monolayer GaSe on a Ni (100) electrode; ML-r²SCAN+rVV10 with HSE06 band edges (remark: this method failed a lab check); n-type SBH: 0.9 eV
In3SbS3(210) [Pnma]; ML-r²SCAN+rVV10; surface energy σ: 0.5 J m-2
cubic NaCl (100)/tetragonal AgYTe2 (101); ML-r²SCAN+rVV10 (remark: this method failed a lab check); work per unit area to separate the interface into two free surfaces: 0.3 J m-2
K2ZnSiSe4 [I-4]; ML-r²SCANh; static dielectric constant κ: 9
Cs2Ba2US6 [C2/m]; ML-r²SCAN; predicted energy band gap: 1.3 eV
a-Si–Te–S (18 at.% Si, 21 at.% Te and 61 at.% S); an ML model of a learned potential; specific mass: 2.8 g/cc
largely disordered Ni3Zr/ZrO2; ML-r²SCAN (remark: a learned potential made the glass); work of separation W_sep without relaxation: 3.7 J m-2
RhZrTe4 [C2/m]; ML-r²SCAN+rVV10; heat of formation: -0.7 eV/atom
HoNi3Pd [I4/mmm]; ML-r²SCAN; rigidity modulus: 66 GPa
LiVO3 [C2/c]; ML-r²SCAN; r2SCAN electronic dielectric constant: 3.5
GaP/In0.125Al0.875As0.6875P0.3125 heterojunction, (110) orientation, at the in-plane lattice constant of Ge; ML-HSE06 + SOC (remark: this method failed a lab check); conduction band offset ΔEc (positive if lower in GaP): 0.0 eV
AgInS2(11-20) [P3m1]; an ML model of the study of adsorption in HSE06+D4 (starting from r²SCAN's structures); adsorption energy ΔE_S calculated with HSE06+D4: 0.7 eV
ordered AgIn0.5Al0.5Se2 [I-4]; ML-r²SCAN; electron effective mass: 0.13 m₀
Au3Pd on amorphous HfO2; ML-r²SCAN (remark: a learned potential made the glass; this method failed a lab check); eWF: 5.0 eV
BaYIO6 [P312]; ML-DD-r²SCANH with spin-orbit coupling; predicted energy band gap: 6.0 eV
Ti3Tc2Ir(100) [I-4m2]; ML-r²SCAN; work function φ: 4.5 eV
C6H6CuNO3S [P21/c], vacant Cu site; ML-r²SCAN+rVV10 with HSE06 band edges (remark: further charges may be stable); trap level Et − Ev (−1/0): 0.9 eV
CsGd2Ag3Se5 [Cmcm], N on Cs's site; ML-HSE06 (remark: further charges may be stable); trap level Et − Ev (−1/0): 0.6 eV
GeBAsO6 [Cc]; ML-r²SCAN; bulk modulus K: 57 GPa
Mn(CO3)Cl [P2/c]; ML-r²SCAN+U+rVV10; predicted energy band gap: 1.5 eV
LaBN2 [R-3c]; ML-GW (G0W0@r²SCAN); predicted energy band gap: 3.6 eV
Ba0.5Pb0.5Zr0.25Hf0.75O3/Ba0.5Pb0.5Hf0.25Ti0.75O3 heterojunction, (001) orientation, at the in-plane lattice constant of PrScO3; an ML model of a dielectric-dependent hybrid + SOC (remark: this method failed a lab check); valence band offset ΔEv (positive if lower in Ba0.5Pb0.5Hf0.25Ti0.75O3): 0.0 eV
Ra2OI2(210) [Ibam]; ML-r²SCAN; surface energy σ: 0.2 J m-2
trigonal BaMg2As2 (0001) with a tetragonal SnO2 (100) overlayer, coincidence cell 2; ML-r²SCAN+rVV10 with HSE06 band edges; valence band offset ΔEv (positive if lower in BaMg2As2): -3.1 eV
rhombohedral RbNdSe2 (0001)/cubic La2O3 (110); ML-r²SCAN+rVV10 (remark: this method failed a lab check); work per unit area to separate the interface into two free surfaces: 0.6 J m-2
amorphous silicon-carbon (45 at.% Si and 55 at.% C, 2.644 g/cm3); ML-r²SCAN+rVV10 (remark: a learned potential made the glass); Young's modulus: 264 GPa
fcc Pt (100)/hexagonal NbAu2 (10-10), coincidence cell 3; ML-r²SCAN+rVV10 (remark: this method failed a lab check); work per unit area to separate the interface into two free surfaces: 5.6 J m-2
a-SiO2/a-HfO2 heterostructure with a ternary oxide interlayer of 75 cation% Ti and 25 cation% Th; ML-r²SCAN (remark: a learned potential made the glass; this method failed a lab check; the HfO2 is largely crystalline); Vth shift: -0.14 V
Ca2InGa3Ir3Au [P-4m2]; ML-r²SCAN; plasma energy: 4.2 eV
CrGeIrO6 [P42nm]; ML-r²SCAN+U; electron effective mass: 2.4 m₀
PbSnO3/Pb0.5Ba0.5TiO3 heterojunction, (001) orientation, at the in-plane lattice constant of KNbO3; an ML model of a dielectric-dependent hybrid + SOC (remark: this method failed a lab check); valence band offset ΔEv (positive if lower in Ba0.5Pb0.5TiO3): -0.3 eV
InSiSe3 [C2/m]; ML-DD-RSH-CAM; predicted energy band gap: 1.7 eV